| Compound | Symmetry | System | Functional | Remark | Result |
|---|---|---|---|---|---|
| orthorhombic O₂SrZn | Pnma | Ga replacing Zn (Ga_Zn), optimal growth conditions for forming the defect | ML-r2SCAN with HSE06 band edges | further charges may be stable | formation energy with Fermi level in mid gap -0.51 eV |
| BaMgSn2Se6 | I4/mcm | - | ML-HSE06 with spin-orbit coupling where it matters, over all directions | - | electron effective mass 0.41 electron masses |
| orthorhombic Ca₂O₃Tl | Cmcm | (1 0 0) surface | ML-r2SCAN+rVV10 | - | ionization energy 4.58 eV |
| crystalline Ti₃Ta–HfO₂ interface | - | - | ML-r2SCAN | a learned potential made the glass | unrelaxed work of separation 4.29 J/m² |
| GaSnTe2Pt | I-4 | - | ML-HSE06 | - | estimated band gap 0.00 eV |
| glassy Si₀.₆₁B₀.₂₄Ba₀.₁₅OxNy (N/(N+O) = 0.67) | - | - | ML-r2SCAN+rVV10 | a learned potential made the glass | formation energy -1.67 eV/atom |
| SnCuScTe2Se | Cmcm | at 300 K | ML-r2SCAN+rVV10 | - | isotopically pure lattice thermal conductivity 1.03 W/(m K) |
| trigonal B₄Cr₂Mo | P3̄1m | - | ML-r2SCAN, quasi-harmonic to first order | - | mean linear thermal expansion at 300 K by r2SCAN 6.0 10⁻⁶/K |
| glassy Hf₀.₉₃Si₀.₀₇OxNy (N/(N+O) = 0.4) | - | - | ML-r2SCAN+rVV10 | a learned potential made the glass | density 9.59 g/cm³ |
| β-AlGa₀.₇₅In₀.₂₅O₃/β-AlGaO₃ interface on a (001) β-Al₀.₅Ga₁.₅O₃ substrate | - | - | an ML model of a dielectric-dependent hybrid + spin-orbit coupling | this method failed a lab check | electron barrier from the first layer into the second 0.41 eV |
| orthorhombic Dy₂O₄Zn | Pnma | Zn–Dy antisite pair, charge: 0 | ML-r2SCAN | - | energy to exchange two nearby atoms 1.64 eV |
| In₀.₁₂₅Ga₀.₈₇₅As₀.₁₂₅Sb₀.₈₇₅/CdSe₀.₅₆₂₅S₀.₄₃₇₅ interface on a (001) Al₀.₄₃₇₅Ga₀.₅₆₂₅Sb substrate | - | - | ML-HSE06 + spin-orbit coupling | this method failed a lab check | hole barrier from the first layer into the second 1.50 eV |
| orthorhombic GaInO₄Zn | Cmcm | H interstitial defect (Hᵢ), optimal growth conditions for forming the defect | ML-r2SCAN with HSE06 band edges | further charges may be stable | formation energy with Fermi level in mid gap -0.26 eV |
| glassy Y₀.₄₅Al₀.₃₃Ca₀.₂₂OxNy (N/(N+O) = 0.31) | - | - | ML-r2SCAN+rVV10 | a learned potential made the glass | density 4.05 g/cm³ |
| glassy Si₀.₃₆Al₀.₃₅La₀.₂₉O₁.₆₈ | - | - | ML-r2SCAN+rVV10 | a learned potential made the glass | Young's modulus 85 GPa |
| GaAs (001)–WC interface | - | - | ML-r2SCAN with HSE06 band edges | this method failed a lab check | electron barrier 0.60 eV |
| tetragonal As₂EuFe₂ | I4/mmm | neutral As vacancy defect (Vac_As), in the arsenic-rich limit | ML-r2SCAN | - | formation energy 3.09 eV |
| film of LiZn (111) on LiCl (100) | - | - | ML-r2SCAN+rVV10 with HSE06 band edges | this method failed a lab check | electron barrier 2.77 eV |
| Cu2NiPd8Au4 | C2/m | - | ML-r2SCAN | - | estimated band gap 0.00 eV |
| orthorhombic Cs₂IrO₄Pd | Amm2 | - | ML-r2SCAN | - | bulk modulus 32.2 GPa |
| Sr4P6O19 | P-1 | interstitial H, in the growth that favours it most | ML-r2SCAN with HSE06 band edges | further charges may be stable | formation energy with Fermi level in mid gap 1.34 eV |
| tetragonal Ca₄PdPt₃ | P4/mmm | (1 0 1) surface | ML-PBEsol | - | surface energy 1.02 J/m² |
| Sn (100)/MoSi-terminated A15-structured Mo₃Si (001) stack | - | - | ML-r2SCAN+rVV10 | this method failed a lab check | work of separation 2.41 J/m² |
| orthorhombic MnMo₂O₁₀V | Pccm | - | ML-r2SCAN | - | mean linear thermal expansion at 300 K 11.1 ppm/K |
| Fr2CsBe3F9 | P1 | - | ML-r2SCAN | without LO-TO splitting | highest zone-center phonon 937 cm⁻¹ |
| monoclinic FMnMoNaO₄ | C2/c | - | ML-r2SCAN+U | - | shear modulus 22.5 GPa |
| monoclinic Ag₂In₅La₄Pd₇ | C2/m | - | ML-r2SCAN | - | estimated band gap 0.00 eV |
| tetragonal Ag₄GaZn₃ | P4/mmm | - | ML-r2SCAN | - | bulk modulus 102 GPa |
| YPd3 on c-BN(110) | - | - | ML-r2SCAN with HSE06 band edges | this method failed a lab check | electron barrier 2.48 eV |
| monoclinic Mg₃Mo₂O₉ | P2₁/m | (2 0 1̄) surface | ML-r2SCAN | - | surface energy 0.58 J/m² |
| triclinic Na₂O₇P₂Zn | P1̄ | - | ML-GW (G0W0 from r2SCAN) | - | estimated band gap 8.06 eV |
| tetragonal Fe₂Mn₇Ni₈O₄₆Tl₁₄ | P4̄2m | - | ML-r2SCAN+U and HSE06 | - | electronic permittivity 6.69 |